Machine-learning estimates, not calculations

{"formula": "niobium (100) [Im-3m]/tantalum hemicarbide (01-11) [P-3m1] junction", "xc": "ML-r²SCAN+rVV10", "W_sep [J m⁻²]": 4.1}
{"formula": "Fm-3m Cu(111) on R-3m Bi4Se3(0001)", "xc": "ML-r²SCAN+rVV10", "W_sep [J m⁻²]": 1.2}
{"formula": "nickel monoboride (111) [Cmcm]/NbIr₃ (100) [Pm-3m] junction", "xc": "ML-r²SCAN+rVV10", "W_sep [J m⁻²]": 4.7}
{"formula": "BaMoO₃ (100) [Pm-3m]/magnesium stannide (110) [Fm-3m] junction", "xc": "ML-r²SCAN+rVV10", "remark": "this method failed a lab check: work of separation", "W_sep [J m⁻²]": 1.3}
{"formula": "molybdenum phosphide (10-11) [P-6m2]/TaRu (111) [P4/mmm] junction", "xc": "ML-r²SCAN+rVV10", "W_sep [J m⁻²]": 4.3}
{"formula": "Pm-3m TbMg(111) on Fm-3m SnTe(100)", "xc": "ML-r²SCAN+rVV10", "remark": "this method failed a lab check: work of separation", "W_sep [J m⁻²]": 2.2}
{"formula": "zirconium ditelluride (0001) [P-3m1]/cobalt aluminide (111) [Pm-3m] junction", "xc": "ML-r²SCAN+rVV10", "W_sep [J m⁻²]": 2.4}
{"formula": "I4/mcm Zr2Si(001) on P-4m2 HgCdTe2(001) [zincblende (100)]", "xc": "ML-r²SCAN+rVV10", "remark": "this method failed a lab check: work of separation", "W_sep [J m⁻²]": 2.2}
{"formula": "titanium ditelluride (0001) [P-3m1]/RbLaO₂ (0001) [R-3m] junction", "xc": "ML-r²SCAN+rVV10", "remark": "this method failed a lab check: work of separation", "W_sep [J m⁻²]": 0.4}
{"formula": "lanthanum antimonide (100) [Fm-3m]/YNiBi (110) [F-43m] junction", "xc": "ML-r²SCAN+rVV10", "remark": "this method failed a lab check: work of separation", "W_sep [J m⁻²]": 1.2}
{"formula": "NbRu (101) [P4/mmm]/vanadium phosphide (10-10) [P6₃/mmc] junction", "xc": "ML-r²SCAN+rVV10", "W_sep [J m⁻²]": 3.8}
{"formula": "lanthanum (001) on a MgB-terminated magnesium diboride (10−14) substrate", "xc": "ML-r²SCAN+rVV10", "remark": "this method has passed no lab check, and failed one on pairs that react", "W_sep [J m⁻²]": 2.4}
{"formula": "hafnium tritelluride (001) [P2₁/m]/molybdenum dioxide (100) [P4₂/mnm] junction", "xc": "ML-r²SCAN+rVV10", "W_sep [J m⁻²]": 0.3}
{"formula": "ruthenium dioxide (101) [P4₂/mnm]/ditantalum nitride (11-2-1) [P-31m] junction", "xc": "ML-r²SCAN+rVV10", "W_sep [J m⁻²]": 4.5}
{"formula": "Zr₃GeO₈ (001) [I-42m]/potassium hexachloroplatinate (111) [Fm-3m] junction", "xc": "ML-r²SCAN+rVV10", "W_sep [J m⁻²]": 0.3}
{"formula": "molybdenum diphosphide (111) [Cmc2₁]/MnPd (110) [P4/mmm] junction", "xc": "ML-r²SCAN+rVV10", "W_sep [J m⁻²]": 2.7}
{"formula": "zinc selenide (110) [F-43m]/lead selenide (100) [Fm-3m] junction", "xc": "ML-r²SCAN+rVV10", "W_sep [J m⁻²]": 0.3}
{"formula": "arsenic triselenide (010) [P2₁/c]/calcium metaborate (001) [Pbcn] junction", "xc": "ML-r²SCAN+rVV10", "W_sep [J m⁻²]": 0.3}
{"formula": "Ca₃GeO (011) [Imma]/tin diselenide (0001) [P-3m1] junction", "xc": "ML-r²SCAN+rVV10", "W_sep [J m⁻²]": 1.7}
{"formula": "Ibam Ba2ZnBi2(011) on R-3m NaInSe2(01-12)", "xc": "ML-r²SCAN+rVV10", "W_sep [J m⁻²]": 0.8}
{"formula": "tantalum (100) [Im-3m]/iron(II) fluoride (101) [P4₂/mnm] junction", "xc": "ML-r²SCAN+rVV10", "remark": "this method failed a lab check: work of separation", "W_sep [J m⁻²]": 2.6}
{"formula": "bismuth (0001) on a TiSi-terminated pentatitanium trisilicide (10−11) substrate", "xc": "ML-r²SCAN+rVV10", "remark": "this method has passed no lab check, and failed one on pairs that react", "W_sep [J m⁻²]": 1.3}
{"formula": "trinickel boride (010) [Pnma]/YbPd (110) [Pm-3m] junction", "xc": "ML-r²SCAN+rVV10", "W_sep [J m⁻²]": 3}
{"formula": "niobium monoxide (100) [Pm-3m]/titanium diantimonide (110) [I4/mcm] junction", "xc": "ML-r²SCAN+rVV10", "W_sep [J m⁻²]": 2.4}
{"formula": "Ni(111) on SrMoO3(110) (cubic perovskite structure)", "xc": "ML-r²SCAN+rVV10", "remark": "this method has passed no lab check, and failed one on pairs that react", "W_sep [J m⁻²]": 2.1}
{"formula": "antimony (0001) [R-3m]/Zr₅Te₄ (100) [I4/m] junction", "xc": "ML-r²SCAN+rVV10", "W_sep [J m⁻²]": 0.4}
{"formula": "Pmmn Ag3Sn(100) on F-43m CdS(110)", "xc": "ML-r²SCAN+rVV10", "remark": "this method failed a lab check: work of separation", "W_sep [J m⁻²]": 0.8}
{"formula": "aluminum diboride (0001) [P6/mmm]/dihafnium sulfide (0001) [P6₃/mmc] junction", "xc": "ML-r²SCAN+rVV10", "W_sep [J m⁻²]": 5.1}
{"formula": "CuRhO₂ (01-12) [R-3m]/tin dioxide (101) [P4₂/mnm] junction", "xc": "ML-r²SCAN+rVV10", "W_sep [J m⁻²]": 1.7}
{"formula": "CuPd (110) on a titanium carbide (110) substrate", "xc": "ML-r²SCAN+rVV10", "remark": "this method has passed no lab check, and failed one on pairs that react", "W_sep [J m⁻²]": 3.8}
{"formula": "aluminum arsenide (110) [F-43m]/cadmium silicon arsenide (110) [I-42d] junction", "xc": "ML-r²SCAN+rVV10", "W_sep [J m⁻²]": 1.7}
{"formula": "BaCu₂O₂ (100) [I4₁/amd]/La₄Ti₃O₁₂ (0001) [R-3] junction", "xc": "ML-r²SCAN+rVV10", "W_sep [J m⁻²]": 1.3}